NbNp₂BTe₈ [P4mm, #99] by ML-r2SCAN+rVV10 → cohesive energy 4.18 eV/atom
Na2Sr2SbAs [P-6m2] by ML-r2SCAN+rVV10 → distance to the next conduction band 0.52 eV